About these data: all values are estimated by a machine-learned model of the named method and are neither calculated nor measured. Some random noise has been added.

System: the Ti_i defect adjacent to interstitial Ni in Si2N2O (Cmc21); functional: ML-HSE06; neutral-state binding energy: 2.0 eV.
Density functional theory with ML-HSE06 puts the binding energy (cost of moving the two defects far apart, all species neutral) for Na on the W sublattice immediately neighbouring Na substituting for W in monolayer WSe2 at 0.72 eV.
Q: What is the ML-HSE06 pair binding energy for the nearest-neighbour configuration of substitutional S on the O site and a single C interstitial in SrTiO3 (I4/mcm) (remark: all defects neutral)? A: about 0.1 eV.
In the case of the O interstitial and O substituting for As on neighbouring sites in AlAs (F-43m), the neutral-state binding energy from ML-HSE06 is 2.9 eV.
With the ML-HSE06 functional, the defect binding energy (pair and separate parts all uncharged, positive means bound) for the Fe adatom trapped at a vacancy on the Se sublattice in monolayer MoSe2 works out to 2.45 eV.
When one Cr atom in an interstitial position and Zr at a site normally held by C on neighbouring sites in C is treated with ML-HSE06, the complex binding energy (sum of the two neutral formation energies minus that of the neutral pair) is 2.9 eV.
At the ML-HSE06 level, the defect binding energy (pair and separate parts all uncharged, positive means bound) for the Be_Si substitutional defect as a nearest neighbour of Cu occupying one Si site in hafnon, HfSiO4 is about 0.4 eV.
Next is a vacancy on the W sublattice and the Li_W substitutional defect on neighbouring sites in bulk 2H-WS2, where ML-HSE06 puts the pair binding strength (energy by which the neutral pair lies below its separate neutral constituents) at -0.1 eV.
Entry for a pair of adjacent defects in monolayer WSe2 comprising an added Nb atom on top of the layer and an adsorbed F atom (remark: all defects neutral): ML-HSE06 pair binding energy = 3.86 eV.
When the nearest-neighbour pair of the Br-on-As substitution and an interstitial W atom in zinc-blende AlAs is treated with ML-HSE06, the pair stabilization energy (energy saved by combining two neutral defects into a neutral complex) is -0.1 eV.
At the ML-HSE06 level, the binding energy (energy released when two neutral defects form a neutral pair) for Mo substituting for In directly beside Cl at a site normally held by O in In2O3 is -0.54 eV.
Here the pair binding energy (neutral charge states, negative if unbound) for the first-neighbour pair formed by Fe at an interstitial site and the Br_N substitutional defect in cubic BN is given by ML-HSE06 as -0.3 eV.
This section concerns a single vanadium interstitial paired with a single O atom replacing N at nearest-neighbour distance in AlN (P63mc), whose pair binding energy (neutral charge states, negative if unbound) in ML-HSE06 is 0.56 eV.
Evaluating the pairwise binding energy for the nearest-neighbour configuration of one O atom in an interstitial position and Sr at a site normally held by La in La2O3 (P-3m1) (remark: all defects neutral) with ML-HSE06 gives 0.0 eV.
Using ML-HSE06, we find that the pair stabilization energy (energy saved by combining two neutral defects into a neutral complex) for the centre in bulk hexagonal BN resulting from the capture of the Ta interstitial by a single N vacancy is 3.5 eV.
Turning to the 1NN complex of the S interstitial with Cl occupying one O site in TiO2 (I41/amd), the ML-HSE06 complex binding energy (sum of the two neutral formation energies minus that of the neutral pair) amounts to about 1.67 eV.
